Estimates, from a fitted model

For each compound: ML-estimated Debye temperature [K]; ML-estimated bulk modulus [GPa]; ML-estimated Young modulus [GPa]
TiZr2C3 752, 220, 414
Ni2Sn3Se3 (space group R3, no. 146) 243, 74, 87
Hf0.88W0.12 193, 110, 124
LaNi2Au 222, 100, 97
La3.92Ce0.08Co4P 198, 59, 54
HfZrTaNbV 208, 130, 106
RbH2(BrO3)3 228, 18, 27.9
ZrTi2Ni2Pd2As3.5Si0.5 320, 150, 156
Li2Eu1.92K0.08Ta3O10 421, 140, 190
TlY(SO4)2 300, 44, 54
Ni0.9772O0.0228 461, 190, 216
KZnBi 171, 26, 36.7
PrNi3C (space group Pm-3m, no. 221) 295, 140, 139
AlTiSi2CoC 610, 170, 261
CoBi 244, 110, 144
Rb2MgNi3 (space group Pmma, no. 51) 162, 21, 25.3